Estimated by a model fitted to DFT

a FeSi-type PdGa(110)/chalcopyrite CuBS₂(101) stack was studied in ML-estimated r2SCAN+rVV10 (remark: this method failed a lab check: work of separation), where its work of separation W_sep equals 1.51 J/m².
Within ML-estimated r2SCAN+rVV10, a tetragonal VNi₃(001)/β-Co(111) stack is found to have a work of separation W_sep of 5.43 J/m².
Within ML-estimated r2SCAN+rVV10, a tetragonal lanthanum copper oxysulfide (001)/tetragonal barium orthostannate (001) stack is found to have a work of separation W_sep of 1.5 J/m².
a cubic lead fluoride (111)/cubic zinc selenide (111)B stack was studied in ML-estimated r2SCAN+rVV10, where its work of separation W_sep equals 0.54 J/m².
a hexagonal niobium nitride (10-11)/rhombohedral antimony(0001) stack was studied in ML-estimated r2SCAN+rVV10, where its work of separation W_sep equals 1.82 J/m².
Within ML-estimated r2SCAN+rVV10, a hexagonal cadmium(0001)/high-temperature hexagonal barium aluminate (0001) stack (remark: this method failed a lab check: work of separation) is found to have a work of separation W_sep of 0.67 J/m².
Within ML-estimated r2SCAN+rVV10, a face-centered cubic gold(111)/rhombohedral sodium yttrium sulfide (0001) stack (remark: this method failed a lab check: work of separation) is found to have a work of separation W_sep of 0.51 J/m².
Within ML-estimated r2SCAN+rVV10, a hexagonal chromium aluminum carbide (0001)/tetragonal NaMgAs(001) stack (remark: this method failed a lab check: work of separation) is found to have a work of separation W_sep of 0.67 J/m².
Within ML-estimated r2SCAN+rVV10, a cubic iridium(111)/tetragonal Ir₃Si(101) stack is found to have a work of separation W_sep of 5.12 J/m².
a hcp erbium(10-11)/413 MAX phase AlTi₄N₃(0001) stack was studied in ML-estimated r2SCAN+rVV10, where its work of separation W_sep equals 3.26 J/m².
P4/mmm MnPt(001) on P6422 TaSi2(10-10) was studied in ML-estimated r2SCAN+rVV10, where its work of separation W_sep equals 3.74 J/m².
Within ML-estimated r2SCAN+rVV10, a hexagonal Mo₂GaC(10-10)/orthorhombic zinc orthostannate (001) [spinel (100)] stack (remark: this method failed a lab check: work of separation) is found to have a work of separation W_sep of 1.41 J/m².
Within ML-estimated r2SCAN+rVV10, Ibam Ba2ZnAs2(010) on Fm-3m NaH(100) is found to have a work of separation W_sep of 0.35 J/m².
Within ML-estimated r2SCAN+rVV10, a tetragonal Ta₂Ni(110)/rhombohedral bismuth triiodide (0001) stack (remark: this method failed a lab check: work of separation) is found to have a work of separation W_sep of 1.54 J/m².
Within ML-estimated r2SCAN+rVV10, a rutile-type iridium oxide (101)/cubic sodium bromide (110) stack (remark: this method failed a lab check: work of separation) is found to have a work of separation W_sep of 0.78 J/m².
Within ML-estimated r2SCAN+rVV10, P21/m NbSe3(001) on Fdd2 TiP2S6(110) (remark: this method failed a lab check: work of separation) is found to have a work of separation W_sep of 0.32 J/m².
Within ML-estimated r2SCAN+rVV10, a cubic potassium chloride (100)/tetragonal magnesium hydride (110) stack is found to have a work of separation W_sep of 0.28 J/m².
Within ML-estimated r2SCAN+rVV10, Pm-3m NdHg(110) on I-42d AgAlS2(110) (remark: this method failed a lab check: work of separation) is found to have a work of separation W_sep of 1.43 J/m².
Within ML-estimated r2SCAN+rVV10, Pm-3m YAg(110) on Pm-3m PrCd(100) is found to have a work of separation W_sep of 1.8 J/m².
Within ML-estimated r2SCAN+rVV10, Pm-3m Cu3Au(110) on F-43m BN(110) (remark: this method failed a lab check: work of separation) is found to have a work of separation W_sep of 1.72 J/m².
I-43d Cu15Si4(100) on P41212 SiO2(001) was studied in ML-estimated r2SCAN+rVV10 (remark: this method failed a lab check: work of separation), where its work of separation W_sep equals 1.38 J/m².
a hexagonal BaAg₅(10-10)/cubic yttrium phosphide (100) stack was studied in ML-estimated r2SCAN+rVV10, where its work of separation W_sep equals 1.11 J/m².
Within ML-estimated r2SCAN+rVV10, R-3m Bi(0001) on Fm-3m Ir(110) is found to have a work of separation W_sep of 2.66 J/m².
a rhombohedral ZnPdF₆(12-32)/wurtzite copper(I) iodide (10-10) stack was studied in ML-estimated r2SCAN+rVV10, where its work of separation W_sep equals 0.78 J/m².